Rough figures, taken from calculations and perturbed at random

monoclinic HfO2 (P21/c), In on Hf's site next to Sn on Hf's site
functional: approximate HSE
remark: the host may rearrange around In_Hf–Sn_Hf(+1)
E(0/+) - E_VBM: -0.05 eV

2H-MoS2, pair made of substitutional fluorine on the sulfur site and substitutional tungsten on the molybdenum site
functional: approximate HSE
pair binding energy (Fermi energy at the conduction band edge, energy cost of separating the pair): 0.27 eV

bixbyite In2O3 (Ia-3, cubic), F_i migration, q = -1
functional: approximate r²SCAN
migration barrier for 3D percolation: 2.05 eV

Si-I, selenium-vacancy complex
functional: approximate HSE
E(0/+) - E_VBM: 0.4 eV